These calculated values have been blurred a little, so none is exact

With approximate DFT-HSE06, we obtain for silicon on the hafnium site paired with tungsten on the hafnium site in monoclinic HfO2 in P21/c an association energy (Si_Hf^- + W_Hf^0 → (Si_Hf-W_Hf)^-, isolated defects minus complex) of -0.18 eV. Calculations on germanium on the silicon site paired with sulfur on the oxygen site in α-quartz SiO2 with approximate DFT-HSE06 yield an association energy (Ge_Si^- + S_O^0 → (Ge_Si-S_O)^-, isolated defects minus complex) of 1.27 eV. Calculations on manganese on the gallium site paired with a missing gallium atom in wurtzite GaN with approximate DFT-HSE06 yield a (2+/+) double donor level above the valence band of 0.31 eV.